compound  symmetry  case  functional  result
CsCuF3  I4/mcm  -  ML-r²SCAN  separation of the two highest valence bands in the VBM spin channel 0.011 eV
Cu5TeS4  C2/m  -  ML-r2SCAN+rVV10  magnetic moment 0.000 μB/atom
Ac4H6N2O6  P-1  -  ML-r2SCAN+rVV10  splitting of the top two valence bands 0.176 eV
Na2P2O6  P2_1/m  -  ML-r²SCAN  band gap pressure coefficient 90 meV/GPa
AlIn2Se4S3  Pnma  at a temperature of 300 K  ML-r2SCAN+rVV10  phonon frequency below which 50% of the heat is carried 27.4 cm⁻¹
PbLa2TeO8  P-1  at a temperature of 300 K  ML-r2SCAN+rVV10  τ_median of heat-conducting phonons 12.9 ps
ScNiRuIn  Pmmm  -  ML-r²SCAN  reflectivity at 650 nm 56.1 %
BaSrB4H8F8  P-1  -  ML-r2SCAN with spin–orbit coupling  r2SCAN+SOC band gap 7.33 eV
NbZn2  Fd-3m  -  ML-r²SCAN  optical absorption per unit volume of a small spherical particle in water between 400 and 700 nm 14.1 μm²/μm³
Zn6CP2Al3  C2/m  -  ML-r²SCAN  minimum plasma frequency 2.42 eV
SrAl(BO3)F2  P-62c  -  ML-r²SCAN  double refraction 0.043
La3GaCu2O8  P4mm  -  ML-r²SCAN  separation of the two highest valence bands in the VBM spin channel 0.038 eV
NeSr7As42Ru28  P1  -  ML-r²SCAN  formation energy E_f calculated with spin–orbit coupling (SOC) -0.49 eV/atom
Ti4Al2Au5  P2/m  -  ML-r²SCAN  lowest volume plasmon energy E_p 13.0 eV
Ba2FePtS6  R-3m  -  ML-r2SCAN+U  T_D 237 K
Ca4IrBi  C2/c  -  ML-r²SCAN  hyperbolic bandwidth 0.000 eV
Nb2S3  P6_322  -  ML-r²SCAN  Debye-averaged speed of sound 4.18 km s⁻¹
NaSr3BiO6  R-3c  -  ML-r2SCAN with spin–orbit coupling  α (VB spin splitting) 0.0000 eV Å
HfTiN2Cl2  Pmm2  -  ML-r2SCAN+rVV10  hole DOS mass m_dh 1.19 m₀
C3H3LiMgO6  P2_13  -  ML-r2SCAN+U+rVV10 and HSE06  absolute hydrostatic piezoelectric constant d_h 0.14 pC/N
CuZn28N28  P2/m  -  ML-r2SCAN+rVV10  modulus of elasticity in tension 148 GPa
Cs(H3AsO4)(H2AsO4)  P2_1/c  -  ML-r²SCAN  bulk modulus 19 GPa
Mg2Fe2Co8AgPt  Pmm2  -  ML-r²SCAN  ρ 8.61 g/cm^3
IrPt3  P4/nmm  -  ML-r²SCAN  single-crystal elastic constant C66 79.3 GPa